Within ML-r²SCAN+rVV10 with HSE06 band edges, Li on Mg's site in K5Mg12Al2P11 [R-3m] (in the growth that favours it most) (remark: further charges may be stable) is found to have a ΔHf (EF = E_VBM + Eg/2) of 0.15 eV.

monoclinic CrP2O7 [P2_1, no. 4] was studied in ML-r²SCAN+U, with HSE06's ε∞, where its low-frequency dielectric constant equals 10.0.

the Zr3Au/InAlAs2(110) interface was studied in ML-r²SCAN with HSE06 band edges (remark: this method failed a lab check), where its barrier height ΦBn equals 0.40 eV.

Within ML-r²SCAN+rVV10, amorphous Al77La13Ti10 oxide (remark: a learned potential made the glass) is found to have a Young's modulus of 133 GPa.

Within ML-r²SCAN+rVV10, non-crystalline zirconium gallium oxide (Zr0.93Ga0.07O1.965) (remark: a learned potential made the glass) is found to have a density ρ of 5.50 g/cc.

tetragonal HfO2(100) covered by cubic AlAs(110) was studied in ML-r²SCAN+rVV10 with HSE06 band edges, where its valence band discontinuity ΔEv (positive if higher in AlAs) equals 3.81 eV.

amorphous La52Si26Sc22 oxynitride with 31% N was studied in an ML model of a learned potential, where its density ρ equals 5.08 g/cc.

Fm-3m Ca(100) on Pnnm NiSb2(101) was studied in ML-r²SCAN+rVV10 (remark: this method failed a lab check), where its interface separation energy equals 2.10 J/m².

Within ML-DFT (r2SCAN), the RuB2/InAlP2(001) interface is found to have a γ_int of 1.37 J/m².

WRh3 on Ge(111) was studied in ML-r²SCAN with HSE06 band edges (remark: this method failed a lab check), where its barrier height ΦBn equals 0.67 eV.

Within ML-r²SCAN+rVV10 with HSE06 band edges, Co(0001)/Ga2O3(01−12) (corundum structure) is found to have a barrier height ΦBn of 1.41 eV.

Within ML-DFT (r2SCAN), the (103) surface of BaMn2P2 [I4/mmm] is found to have a VBM depth below vacuum of 3.41 eV.

The (10-11) facet of hexagonal ScNiSn [P-62m, no. 189] was studied in ML-DFT (r2SCAN), where its WF equals 3.75 eV.

Within ML-DFT (r2SCAN), the (211) facet of tetragonal Sc2CuSi2 [P4/mbm, no. 127] is found to have an E_surf of 1.48 J/m².

amorphous Hf83Ga17 oxynitride with 25% N was studied in ML-r²SCAN with HSE06's shift (remark: a learned potential made the glass; this method failed a lab check), where its estimated Tauc band gap equals 3.80 eV.

The (100) facet of monoclinic BaCoO3 [C2/m, no. 12] was studied in ML-RPBE, where its N adsorption energy (RPBE) equals 1.89 eV.